Estimates for ideal, clean interfaces

ML-predicted r2SCAN+rVV10 gives BaAg₅(0001) (P6/mmm) deposited on CsF(100) (Fm3̄m) (remark: this method failed a lab check: work of separation) a work of separation W_sep of 0.5 J/m^2.
ML-predicted r2SCAN+rVV10 predicts that P6222 NbSi2(10-11) on Fm-3m LaH2(111) has a work of separation W_sep of 2.2 J/m^2.
ML-predicted r2SCAN+rVV10 gives YFeO₃(100) (Pnma) deposited on Y₂O₃(110) (Ia3̄) a work of separation W_sep of 1.8 J/m^2.
ML-predicted r2SCAN+rVV10 gives Si(111) (Fd3̄m) deposited on ZnTiO₃(0001) (R3̄) a work of separation W_sep of 1.4 J/m^2.